Task: estimate the ML-DD-r2SCANH with spin-orbit coupling result for RaBeCuSe2 (space group P31c).
Answer: estimated band gap 1.4 eV

Q: What does ML-HSE06 give for OsZn3P2 (space group Pmc21)?
A: The estimated band gap is 0.2 eV.

Q: What does ML-DD-RSH-CAM with spin-orbit coupling give for Ag2GeS3 (space group Cmc21)?
A: The estimated band gap is 2.1 eV.

Q: What does ML-DD-r2SCANH with spin-orbit coupling give for Y2Mg2Ga4SiTe13 (space group Cc)?
A: The estimated band gap is 1.5 eV.

Q: What does ML-G0W0 with spin-orbit coupling give for RbIn3As3 (space group P42/m)?
A: The estimated band gap is 0.9 eV.

Q: What does ML-HSE06 give for MnTiF6 (space group R-3)?
A: The estimated band gap is 3.9 eV.

Q: What does ML-HSE06 give for W7SiS16 (space group Cm)?
A: The estimated band gap is 1.1 eV.

Task: estimate the ML-HSE06 result for CsLiHgSe2 (space group I-4m2).
Answer: estimated band gap 1.6 eV

Task: estimate the ML-HSE06 result for S3O8 (space group I41/amd).
Answer: estimated band gap 5.7 eV

Q: What does ML-HSE06 give for MgAg2CrSe4 (space group P-3m1)?
A: The estimated band gap is 0.0 eV.

Q: What does ML-HSE06 give for Y4Au5Zn3 (space group Pm)?
A: The estimated band gap is 0.0 eV.

Q: What does ML-HSE06 give for FrRbPb2As2 (space group P3m1)?
A: The estimated band gap is 0.6 eV.

Q: What does ML-HSE06 give for FeNi6Cr (space group P4/mmm)?
A: The estimated band gap is 0.0 eV.

Q: What does ML-HSE06 give for Li2Zn2GeF8 (space group R3m)?
A: The estimated band gap is 5.6 eV.

Q: What does ML-HSE06 give for K5NdO4 (space group Cc) (remark: 4f levels left out)?
A: The estimated band gap is 3.1 eV.

Q: What does ML-HSE06 give for Bi5GaF6 (space group R32)?
A: The estimated band gap is 1.2 eV.

Task: estimate the ML-HSE06 result for CsLaHgTe3 (space group Cmcm).
Answer: estimated band gap 1.8 eV

Task: estimate the ML-HSE06 result for La3SmCu4O12 (space group P1) (remark: 4f levels left out).
Answer: estimated band gap 1.4 eV

Q: What does ML-HSE06 give for Nb10Sn2Pt3Se30 (space group C2/m)?
A: The estimated band gap is 0.0 eV.

Task: estimate the ML-HSE06 result for Ac6NpO12 (space group R-3).
Answer: estimated band gap 3.9 eV

Task: estimate the ML-HSE06+D3 result for CsYI4 (space group C2/c).
Answer: estimated band gap 4.0 eV

Q: What does ML-HSE06 give for AgCd2AlSe4 (space group I-4)?
A: The estimated band gap is 1.8 eV.

Q: What does ML-HSE06 give for In6S3Br2 (space group P21/c)?
A: The estimated band gap is 0.9 eV.

Q: What does ML-HSE06 give for TlHgClF2 (space group P-42m)?
A: The estimated band gap is 3.0 eV.